Surrogate-model predictions

## trigonal Co2AlSi2 (0001)/fcc Pd (110) interface
surrogate r²SCAN+rVV10 results
work of separation: 4.25 J/m²

## TaN (11-20) (P-6m2)/tetragonal MgF2 (100) interface
surrogate r²SCAN+rVV10 results
remark: this method failed a lab check: work of separation
work of separation: 0.73 J/m²

## Mo(110) on YF3(111) (β-YF3 structure)
surrogate r²SCAN+rVV10 results
remark: this method failed a lab check: a work of adhesion's change between two substrates
work of separation: 0.79 J/m²

## Fm-3m CoSi2(110) on I4/mmm Ba4Sb2O(101)
surrogate r²SCAN+rVV10 results
remark: this method failed a lab check: work of separation
work of separation: 1.31 J/m²

## tetragonal NbPd3 (112)/orthorhombic Li2PdO2 (011) interface
surrogate r²SCAN+rVV10 results
remark: this method failed a lab check: work of separation
work of separation: 1.77 J/m²

## P63/mmc Pt2Si3(0001) on P63mc MoN(11-20)
surrogate r²SCAN+rVV10 results
work of separation: 3.2 J/m²

## rhombohedral SrNiF6 (11-20)/cubic BaF2 (110) interface
surrogate r²SCAN+rVV10 results
work of separation: 0.38 J/m²

## R-3m Ti8C5(01-12) on Im-3m Na(100)
surrogate r²SCAN+rVV10 results
work of separation: 0.85 J/m²

## film of Cr (110) on W-terminated W2B (001)
surrogate r²SCAN+rVV10 results
remark: this method has passed no lab check, and failed one on pairs that react
work of separation: 5.58 J/m²

## hcp Lu (0001)/monoclinic TaSb2 (001) interface
surrogate r²SCAN+rVV10 results
work of separation: 3 J/m²

## Fm-3m PrH2(110) on P21/c Ca3WO6(001)
surrogate r²SCAN+rVV10 results
remark: this method failed a lab check: work of separation
work of separation: 1.38 J/m²

## R-3c AlF3(10-14) on R-3m KYS2(10-14)
surrogate r²SCAN+rVV10 results
work of separation: 0.63 J/m²